Estimates for ideal, clean interfaces

According to ML-r²SCAN+rVV10, P-3m1 Co2AlSi2(11-20) on P21/c Pt5Se4(001) has a work of separation of 2.3 J/m².